Surrogate-model predictions

Q: What does ML-predicted HSE06 give for the nearest-neighbour pair of interstitial F and an interstitial Li atom in monoclinic HfO2 (remark: shallow levels aren't counted)?
A: The 0/-2 ionization level above the VBM is 5.68 eV.